This document contains no calculations or measurements, only machine-learned estimates of what each named method would give. Some random noise has been added.

Next is the Nb_i defect where Y3Si5 (AlB2 type with ordered vacancies) meets Ge(111) (remark: an idealized interface), where ML-predicted r2SCAN puts the energy of segregation (dopant at the optimal interface site minus dopant in the semiconductor) at -2.29 eV.
We consider a single Te atom replacing Si at the plane of contact between Ta2C and Si(001) (remark: an idealized interface), for which the ML-predicted r2SCAN interfacial segregation energy (energy at the preferred interface site, taking the semiconductor interior as zero) is about -2.0 eV.
What does ML-predicted r2SCAN give for the interface segregation energy of the Pd interstitial at the boundary between Ge(001) and a film of ScPd2Ga (remark: an idealized interface)? -2.7 eV.
The segregation energy obtained with ML-predicted r2SCAN for an extra Cl atom between lattice sites at the buried interface of Hf2Cu (relaxed from COD 1524980)-covered Si(110) (remark: an idealized interface) is about -3.6 eV.
In the case of an extra W atom between lattice sites at the boundary between Si(111) and a film of NiGe (MnP type) (remark: an idealized interface), the bulk-to-interface segregation energy from ML-predicted r2SCAN is -1.7 eV.
We report the ML-predicted r2SCAN minimum segregation energy (interface minus semiconductor interior, at the most favourable site) for an interstitial S atom at the interface of amorphous Dy0.9Si0.1O1.55 on SiGe(001) (remark: an idealized interface; a learned potential made the glass) as -2.3 eV.
The ML-predicted r2SCAN value of the best-site segregation energy (interface minus semiconductor interior) for substitutional Al on the Si site at the plane of contact between GdSi2 and Si(001) (remark: an idealized interface) is -1.7 eV.
Within ML-predicted r2SCAN, the dopant segregation energy (best interface site relative to the semiconductor interior, negative if the interface is preferred) for one Ta atom in an interstitial position at the Si(110) face beneath a layer of V (bcc) (remark: an idealized interface) comes to -2.9 eV.
For a system consisting of Ti at an interstitial site sitting between the amorphous Zr0.7La0.3O1.85 film and the Si(001) surface (remark: an idealized interface; a learned potential made the glass), the ML-predicted r2SCAN segregation energy per atom (most stable interface position minus a position inside the semiconductor) is -1.57 eV.
This section concerns one Na atom in an interstitial position at the interface of Si(110) with an overlayer of Ni3Ge (remark: an idealized interface), whose interfacial dopant segregation energy in ML-predicted r2SCAN is -1.65 eV.
